Estimates for ideal, clean interfaces

| Compound | Functional | Remark | Result |
|---|---|---|---|
| PrMg$_2$(111) [Fd$\bar{3}$m] on top of W(111) [Pm$\bar{3}$n] | surrogate r2SCAN+rVV10 | - | interface separation energy 3.53 J/m2 |
| TaNi$_2$(110) [I4/mmm] on top of Mo(110) [Im$\bar{3}$m] | surrogate r2SCAN+rVV10 | - | interface separation energy 5.11 J/m2 |
| Rh$_2$P(110) [Fm$\bar{3}$m] on top of Ag(110) [Fm$\bar{3}$m] | surrogate r2SCAN+rVV10 | - | interface separation energy 2.13 J/m2 |
| MgPSe$_3$(0001) [R$\bar{3}$] on top of NaRhO$_2$(0001) [R$\bar{3}$m] | surrogate r2SCAN+rVV10 | - | interface separation energy 0.61 J/m2 |
| Nb$_3$Te(110) [Pm$\bar{3}$n] on top of ErMg(110) [Pm$\bar{3}$m] | surrogate r2SCAN+rVV10 | - | interface separation energy 3.08 J/m2 |
| NbP(001) [I4$_1$md] on top of AuSn(0001) [P6$_3$/mmc] | surrogate r2SCAN+rVV10 | - | interface separation energy 3.21 J/m2 |
| NiAl(110) coating on α-cristobalite-type SiO$_2$(101) | surrogate r2SCAN+rVV10 | this method failed a lab check: a work of adhesion's change between two substrates | work of interfacial separation per unit area 0.24 J/m2 |
| P21/m ZrS3(001) on Pnma BaCu2Se2(001) | surrogate r2SCAN+rVV10 | - | interface separation energy 0.45 J/m2 |
| ZrB$_2$(10$\bar{1}$1) [P6/mmm] on top of LaZn(111) [Pm$\bar{3}$m] | surrogate r2SCAN+rVV10 | - | interface separation energy 2.87 J/m2 |
| SrCO$_3$(101) [Pnma] on top of HfO$_2$(100) [Pca2$_1$] | surrogate r2SCAN+rVV10 | - | interface separation energy 1.2 J/m2 |
| Y(0001) coating on TiAl-terminated Ti$_3$AlN(001) | surrogate r2SCAN+rVV10 | this method has passed no lab check, and failed one on pairs that react | work of interfacial separation per unit area 2.49 J/m2 |
| Ta(110) coating on B-terminated Mo$_2$B(001) | surrogate r2SCAN+rVV10 | this method has passed no lab check, and failed one on pairs that react | work of interfacial separation per unit area 5.58 J/m2 |